A fitted model's guesses (not first-principles results).

orthorhombic GaSb(110) surface (Pbcm, #57) / ML-r2SCAN+rVV10 / workfunction: 4.54 eV
orthorhombic BaMnO₂At (Cmcm, #63) / ML-r2SCAN+U / conduction-band effective mass: 2.71 m_e
Ac2CuYO8 (P1) / ML-DFT-r2SCAN / mh*: 3.6 m_e
Na2U3ZrO12 (Fmm2) / ML-DFT-r2SCAN / conduction-band effective mass: 28 m_e
Y2RhCu (P21/m), (10-1) surface / ML-DFT-r2SCAN / workfunction: 2.95 eV
monoclinic Ca₃Y₅Mg₂Cl₅O₁₀ (Pm, #6), absolute temperature 300 K / ML-DFT-r2SCAN / isotopically pure lattice thermal conductivity: 2.82 W/m-K
MgFeF4 (P-1), (121) surface, from the bulk band edges / ML-DFT-r2SCAN / VBM depth below vacuum: 5.41 eV
amorphous As4Se79Te17 / ML-r2SCAN+rVV10 (remark: a learned potential made the glass) / modulus of elasticity: 13.4 GPa
Al₀.₃₇₅Ga₀.₆₂₅N/In₀.₁₈₇₅Al₀.₀₆₂₅Ga₀.₇₅N heterostructure (substrate: GaN(0001)) / ML-HSE06 + SOC (remark: this method failed a lab check) / valence band lineup (Al₀.₃₇₅Ga₀.₆₂₅N measured from In₀.₁₈₇₅Al₀.₀₆₂₅Ga₀.₇₅N): -0.43 eV
triclinic C₆H₁₄BrPO (P1̄, #2) / ML-r2SCAN+rVV10 / mh*: 12.3 m_e
a-Ni₀.₈₅As₀.₀₈Ta₀.₀₇ / ML-DFT-r2SCAN (remark: a learned potential made the glass; the modulus is about 15% above a fully relaxed glass's) / modulus of elasticity: 122 GPa
non-crystalline boron oxynitride (BO₀.₁₉₁N₀.₈₇₂) / ML-DFT-r2SCAN (remark: a learned potential made the glass) / static relative permittivity: 5.65
monoclinic B₆H₂P₃Br₃ (P2₁, #4) / ML-r2SCAN+rVV10 / mh*: 2.67 m_e
Nb₆C₅ on 4H-SiC(0001) / ML-DFT-r2SCAN / interfacial energy σ: 1.58 J/m^2
Hf₃AlN(001) [Cmcm]/SiGe(110) [F4̄3m] contact / ML-r2SCAN+rVV10 with HSE06 band edges (remark: this method failed a lab check) / n-type barrier height: 0.73 eV
non-crystalline Mg₀.₄₅Si₀.₄₄La₀.₁₁Ox / an ML model of a learned potential / density: 3.21 g/cm³
monoclinic MnGeAs₂O₆ (P2₁/c, #14) / ML-r2SCAN+U / compression modulus: 36.7 GPa
triclinic BiFeVO₅(001) surface (P1̄, #2), from the bulk band edges / ML-DFT-HSE06 / VBM depth below vacuum: 5.43 eV
cubic Cl₃Sn(100) surface (Pm3̄n, #223) / ML-DFT-PBEsol / workfunction: 5.66 eV
BaCuCrS3 (P21/m) / ML-DFT-r2SCAN / predicted bandgap: 0.65 eV
cubic LiMg₆GaO₈ (Fm3̄m, #225), gallium-on-magnesium antisite (Ga_Mg) / ML-r2SCAN with HSE06 band edges (remark: further charges may be stable) / trap level Et − Ev (+/0): 5.73 eV
Ca0.5Pb0.5HfO3/Sr0.5Pb0.5ZrO3 on Sr0.5Pb0.5SnO3(001) / an ML model of a dielectric-dependent hybrid + SOC (remark: this method failed a lab check) / conduction band lineup (Sr₀.₅Pb₀.₅ZrO₃ measured from Ca₀.₅Pb₀.₅HfO₃): -0.30 eV
rhombohedral Cs₃Au₃Sb₂(0001) surface (R3̄m, #166) / ML-r2SCAN+rVV10 / surface energy per unit area: 0.28 J/m^2
monolayer HfS2 on Ti2CCl2 / ML-r2SCAN+rVV10 / unrelaxed W_sep: 0.24 J/m^2
MgPd7Au4 (P-1) / ML-DFT-r2SCAN / formation energy per atom: -0.23 eV per atom
non-crystalline Se₀.₄₆Te₀.₂₂Ge₀.₂Sb₀.₁₂ / an ML model of a learned potential / density: 4.73 g/cm³
monolayer MoSi2N4 on NbS2 / ML-r2SCAN+rVV10 / unrelaxed W_sep: 0.32 J/m^2
Y₀.₅Bi₀.₅InO₃/La₀.₅Y₀.₅Ga₀.₅Sc₀.₅O₃ heterostructure (substrate: La₀.₅Bi₀.₅ScO₃(001)) / an ML model of a dielectric-dependent hybrid + SOC (remark: this method failed a lab check) / valence band lineup (Y₀.₅Bi₀.₅InO₃ measured from La₀.₅Y₀.₅Ga₀.₅Sc₀.₅O₃): 0.87 eV
cubic Ca₃Pd₄Ga₄ (I4̄3m, #217) / ML-DFT-r2SCAN / compression modulus: 83 GPa
Al₀.₈₁₂₅Ga₀.₁₈₇₅As/AlAs₀.₂₅P₀.₇₅ heterostructure (substrate: GaAs(001)) / ML-HSE06 + SOC (remark: this method failed a lab check) / valence band lineup (Al₀.₈₁₂₅Ga₀.₁₈₇₅As measured from AlAs₀.₂₅P₀.₇₅): 0.36 eV
rhombohedral LuCuZnSe₃ (R3m, #160) / ML-DFT-HSE06 / predicted bandgap: 2.06 eV
trigonal Na₂AgInF₆ (P3m1, #156) / ML-r2SCAN, without spin-orbit coupling, averaged at 300 K, over all directions / mean hole effective mass mh*: 16.8 m_e